Estimated by a model fitted to DFT

| Crystal | Symmetry | Case | Theory | Result |
|---|---|---|---|---|
| monoclinic HfO2 | P21/c | Nb on Hf's site next to Zr on Hf's site | ML-estimated HSE06 | binding energy for Nb(Hf)• + Zr(Hf)× -> (Nb(Hf)–Zr(Hf))• (positive if bound) 0 eV |
| wurtzite aluminium nitride | - | pair made of a nitrogen self-interstitial and aluminum-site calcium (N(i)–Ca(Al)) | ML-estimated HSE06 | binding energy for Fermi level at the valence band maximum (positive if bound) 1.21 eV |
| alpha-aluminium oxide | R-3c, No. 167 | pair made of aluminum-site zinc and aluminum-site lutetium (ZnAl–LuAl) | surrogate HSE06 | binding energy for Lu(Al)× + Zn(Al)• -> (Lu(Al)–Zn(Al))• (positive if bound) 0.33 eV |
| α-quartz SiO2 | P3221 | F on O's site next to Y on Si's site | ML-HSE06 | binding energy for F(O)• + Y(Si)× -> (F(O)–Y(Si))• (positive if bound) 1.88 eV |
| hexagonal boron nitride | - | pair made of nitrogen-site selenium and nitrogen-site phosphorus (SeN–PN) | ML-predicted HSE06 | binding energy for P(N)× + Se(N)• -> (P(N)–Se(N))• (positive if bound) -0.05 eV |
| c-elemental silicon | - | pair made of substitutional selenium and substitutional gallium (SeSi–GaSi) | surrogate HSE06 | binding energy for Ga(Si)′ + Se(Si)•• -> (Ga(Si)–Se(Si))• (positive if bound) 1.41 eV |
| beta-Ga2O3 | C2/m | Mg on Ga's site next to P on O's site | ML-HSE06 | binding energy for Mg(Ga)′ + P(O)• -> (Mg(Ga)–P(O))× (positive if bound) 0.2 eV |
| 4H-carborundum | - | pair made of an oxygen interstitial and a lithium interstitial (O(i)–Li(i)) | ML-estimated HSE06 | binding energy for Li(i)• + O(i)′′ -> (Li(i)–O(i))′ (positive if bound) 1.77 eV |
| quartz-type germanium oxide | - | pair made of a lithium interstitial and oxygen-site phosphorus (Li(i)–P(O)) | ML-HSE06 | binding energy for P(O)′ + Li(i)• -> (P(O)–Li(i))× (positive if bound) 1.29 eV |